Estimated by a model fitted to DFT

zinc-blende InP, Ga on P's site next to interstitial F / ML-HSE06 / binding energy (positive if they attract) (Ga_P(0) + F_i(-1) → Ga_P–F_i(-1)) 0.54 eV
SiC [P63mc], Mn migration by the interstitial mechanism, 4H, charge +1 / ML-predicted r2SCAN / kinetic barrier to long-range diffusion 3.25 eV
monoclinic HfO2 [P21/c], vacant Hf site and an extra O atom between lattice sites side by side / ML-estimated HSE06 / defect-pair binding energy for v_Hf(-4) + O_i(-2) → v_Hf–O_i(-6) -0.61 eV
Hf0.5Zr0.5O2 in hafnia's polar orthorhombic form, with Hf and Zr in alternate (001) planes, complex of Se substituting for O and Ta replacing a Hf atom / ML-HSE06 (remark: shallow levels aren't counted) / transition level below conduction band (-1/-3) 0.52 eV
germanium, nearest-neighbor pair of substitutional nickel on the germanium sublattice and carbon at a germanium site / surrogate HSE06 / reaction energy gain for C_Ge(0) + Ni_Ge(0) → C_Ge–Ni_Ge(0) 0.36 eV
bulk 2H-WS2, phosphorus substituting for tungsten beside substitutional beryllium on the tungsten sublattice / estimated HSE06 (remark: shallow levels aren't counted) / 0/-1 thermodynamic level (from VBM) 0.21 eV
romarchite (SnO), one Si atom in place of a host Sn atom paired with C substituting for Sn at nearest-neighbour distance / estimated HSE06 (remark: shallow levels aren't counted) / +2/0 ionization level above the VBM 0.29 eV
hafnon (HfSiO4), Al on Hf's site next to Cu on Si's site / ML-HSE06 / neutral-state association energy 1.15 eV
bulk hexagonal BN, Co_i defect adjacent to one Sb atom in place of a host B atom / surrogate HSE06 / binding energy for Sb_B(0) + Co_i(0) → Sb_B–Co_i(0) 2.47 eV
hexagonal GaN, Si on the Ga site paired with the Ga vacancy / ML-predicted HSE06 / reaction energy gain for Si_Ga(+1) + v_Ga(-1) → Si_Ga–v_Ga(0) 0.89 eV
β-Si3N4, one C atom in an interstitial position immediately neighbouring the C_Si substitutional defect / ML-estimated HSE06 / complex binding energy for total charge +2 3.23 eV
zinc-blende GaP, N on P's site next to Zr on Ga's site / surrogate HSE06 / neutral complex dissociation energy 0.49 eV
monoclinic ZrO2, 1NN complex of the Sn_Zr substitutional defect with La substituting for Zr / ML-estimated HSE06 / binding energy for all-neutral constituents 0.43 eV
α-quartz SiO2, P_Si-Y_Si pair / ML-predicted HSE06 (remark: shallow levels aren't counted) / position of the +2/+1 level above the VBM 0.13 eV
diamond, O replacing a C atom beside substitutional F on the C sublattice / ML-estimated HSE06 / pair binding energy (F_C(+2) + O_C(+1) → F_C–O_C(+3)) 3.7 eV
wurtzite BeO [P63mc], In-on-Be substitution immediately neighbouring Sc occupying one Be site / ML-HSE06 / Fermi-level-dependent binding energy at the conduction band's bottom 0.88 eV
rock-salt MgO, Ca_Mg-La_Mg pair / ML-estimated HSE06 / energy released by the reaction Ca_Mg(0) + La_Mg(+1) + e⁻ → Ca_Mg–La_Mg(0) 0.06 eV
crystalline InGaZnO4, with Ga and Zn ordered in rows, W on the In sublattice directly beside Be occupying one Ga site / estimated HSE06 / binding energy (positive if they attract) (Be_Ga(-1) + W_In(+2) → Be_Ga–W_In(+1)) 0.71 eV
silicon, P on Si's site next to interstitial Co / surrogate HSE06 (remark: shallow levels aren't counted) / ε(+2/+1) referenced to the valence band edge 0.6 eV
Sc2O3 [Ia-3], Fe_i carrying total charge +3, bixbyite / ML-predicted HSE06 / activation energy for migration 1.68 eV
wurtzite ZnO, first-neighbour pair formed by the Zr-on-Zn substitution and the Li interstitial / estimated HSE06 / binding energy (positive if they attract) (Fermi level at the valence band's top) -0.95 eV
zinc-blende GaAs [F-43m], complex of substitutional Hf on the Ga sublattice and an extra, interstitial H atom / surrogate HSE06 / binding energy at E_F = the conduction band's bottom 0.86 eV
α-Al2O3, substitutional Zr on the Al site immediately neighbouring Fe on the Al sublattice / ML-estimated HSE06 (remark: shallow levels aren't counted) / position of the +2/+1 level above the VBM 0.74 eV
In2O3 [Ia-3], interstitial P diffusion, bixbyite, charge +3 / ML-r2SCAN / migration barrier 1.61 eV
In0.5Ga0.5As, with In and Ga in alternate (001) planes (the real alloy is mostly random), Mo on Ga's site next to interstitial Ni / ML-HSE06 / binding energy (positive if they attract) (between neutral defects) 0.22 eV
rutile GeO2, single Ge vacancy in the first coordination shell of interstitial Cr / surrogate HSE06 (remark: shallow levels aren't counted) / +1/0 thermodynamic level (from VBM) 1.16 eV
SiGe, ordered as zinc blende (the real alloy is random), P on the Si site next to Pd replacing a Si atom / surrogate HSE06 / fixed-charge binding energy for P_Si(+1) + Pd_Si(-1) → P_Si–Pd_Si(0) 0.37 eV
rhombohedral LaAlO3, nearest-neighbour configuration of the Be_i defect and the Re_La substitutional defect / surrogate HSE06 / reaction energy gain for Re_La(-2) + Be_i(0) → Re_La–Be_i(-2) 2.35 eV
CaF2 [Fm-3m], Be on Ca's site next to interstitial F / estimated HSE06 (remark: shallow levels aren't counted) / 0/-1 level, VBM-referenced 2.17 eV
zinc-blende GaSb, S_i in the +2 charge state / ML-r2SCAN / diffusion barrier 1.02 eV
AlAs, +1 state of mobile interstitial Pd, zinc-blende / surrogate r2SCAN / diffusion barrier 0.41 eV
A-type La2O3, Be at a site normally held by La immediately neighbouring Be on the La sublattice / estimated HSE06 / neutral binding energy 0.8 eV